Estimated by a model fitted to DFT

| formula | symmetry | case | method | migration barrier [eV] |
|---|---|---|---|---|
| bixbyite scandium oxide | Ia3̄, No. 206 | migration of the Zr interstitial, charge state +4 | ML-r2SCAN meta-GGA | 2.37 |
| rutile titanium dioxide | P4₂/mnm, No. 136 | diffusion of O-site F via O vacancies, charge state +1 | ML-predicted r2SCAN meta-GGA | 1.85 |
| α-quartz silica | P3₂21, No. 154 | migration of the vanadium interstitial, charge state 0 | estimated r2SCAN meta-GGA | 0.79 |
| 4H-silicon carbide | P6₃mc, No. 186 | migration of the Mo interstitial, charge state +4 | ML-r2SCAN meta-GGA | 2.54 |